Surrogate-model predictions

Pm-3m Pd$_3$Sn(111) on Pm-3m NiAl(110) by estimated r²SCAN+rVV10 => work of separation (WoS) 3.06 J/m^2
Fm-3m VH$_2$(111) on Cmcm ScGe(001) by estimated r²SCAN+rVV10 => work of separation (WoS) 1.79 J/m^2
Cmcm ScGe2(010) on Cmc21 Rb2S3(010) by estimated r²SCAN+rVV10 (remark: this method failed a lab check: work of separation) => work of separation (WoS) 2.01 J/m^2
P6/mmm HfB2(10-11) on R-3m Ti5Al2C3(0001) by estimated r²SCAN+rVV10 => work of separation (WoS) 4.17 J/m^2
Im-3m Cr(100) on Fm-3m KBr(100) by estimated r²SCAN+rVV10 (remark: this method failed a lab check: work of separation) => work of separation (WoS) 0.34 J/m^2
P6$_4$22 TaSi$_2$(0001) on C2/m Pt$_3$Si(11-1) by estimated r²SCAN+rVV10 => work of separation (WoS) 4.12 J/m^2
Fm-3m TiN(100) on Cmcm ZrSi$_2$(001) by estimated r²SCAN+rVV10 => work of separation (WoS) 1.77 J/m^2
F-43m InSb(100) on Pnnm RuSb2(101) by estimated r²SCAN+rVV10 => work of separation (WoS) 1.45 J/m^2